ML-r²SCAN gives ScIrCu2 in Pmmn, No. 59 a bulk over shear modulus of 3.18.
ML-r²SCAN gives MgHfPdCr in F-43m, No. 216 a bulk over shear modulus of 2.10.
ML-r²SCAN gives VCo6Ge in P4/mmm, No. 123 a bulk over shear modulus of 2.27.
ML-r2SCAN+rVV10 predicts that Sr2CaUO6 in P21/c, No. 14 has a bulk over shear modulus of 2.12.
ML-r²SCAN gives Ta6V2Mo in P-1, No. 2 a bulk over shear modulus of 2.69.
ML-r²SCAN gives Ho3Sc2Si3 in Cmcm, No. 63 a bulk over shear modulus of 1.44.
ML-r²SCAN predicts that Ta4BeNiC2 in C2/m, No. 12 has a bulk over shear modulus of 1.95.
ML-r²SCAN gives Ca6MgGaCo8Rh8 in Cm a bulk over shear modulus of 2.73.
ML-r²SCAN predicts that Y8Pd5As in I-4, No. 82 has a bulk over shear modulus of 3.95.
ML-r2SCAN+U predicts that ZnCu4O5 in C2/m has a bulk over shear modulus of 2.94.
ML-r²SCAN predicts that Y4Ir3Si in Pmm2, No. 25 has a bulk over shear modulus of 3.54.
ML-r²SCAN gives La8SmMg12As2Pd16 in Im-3m, No. 229 a bulk over shear modulus of 3.08.
ML-r²SCAN predicts that Li2Zr3Cd2Ni4Bi4Sb2 in P-43m, No. 215 has a bulk over shear modulus of 1.81.
ML-r²SCAN gives Ti2WCo in Pmma, No. 51 a bulk over shear modulus of 2.37.
ML-r²SCAN gives Y3Ni in Pnma, No. 62 a bulk over shear modulus of 2.54.
ML-r2SCAN+rVV10 predicts that C18H12B2NiS2 in P21/c has a bulk over shear modulus of 1.90.
ML-r²SCAN predicts that La2PtAl in Amm2, No. 38 has a bulk over shear modulus of 4.85.
ML-r²SCAN gives Zr10Ga6N in P-31m, No. 162 a bulk over shear modulus of 1.83.
ML-r²SCAN gives SrCa26F54 in Fm-3m a bulk over shear modulus of 2.06.
ML-r²SCAN predicts that Ba3Mg2Sn2Ge2 in P222, No. 16 has a bulk over shear modulus of 1.45.
ML-r²SCAN predicts that ZrTiCN in R3m, No. 160 has a bulk over shear modulus of 1.40.
ML-r²SCAN predicts that YPO4 in I41/amd, No. 141 has a bulk over shear modulus of 2.24.
ML-r²SCAN predicts that K5As3O12F in P63/m, No. 176 has a bulk over shear modulus of 2.01.
ML-r²SCAN predicts that TiRu6Ga5 in Cmmm, No. 65 has a bulk over shear modulus of 2.17.
ML-r²SCAN gives Pd6Hg2C in P4/mmm, No. 123 a bulk over shear modulus of 3.42.
ML-r²SCAN gives Ba4Mg2Sn in R-3m, No. 166 a bulk over shear modulus of 1.69.
ML-r²SCAN predicts that CrRu3 in Pm-3m has a bulk over shear modulus of 1.64.
ML-r²SCAN predicts that Ni2InMn8 in P21/c, No. 14 has a bulk over shear modulus of 1.81.
ML-r²SCAN gives Li6NbRh2 in P31m a bulk over shear modulus of 2.10.
ML-r²SCAN predicts that CaSc2Au3 in P4/mmm has a bulk over shear modulus of 2.63.
ML-r²SCAN gives Y4GaZn3 in R-3m, No. 166 a bulk over shear modulus of 1.63.
ML-r²SCAN predicts that Zr2AgC in R-3m, No. 166 has a bulk over shear modulus of 2.46.